# Estimates from a network trained on simulations (not first-principles results)

We ran ML-rev-vdW-DF2 on Y3Ag3Sn2CS9 in P6_3, #173 and found that its volume is 22 Å³ per atom.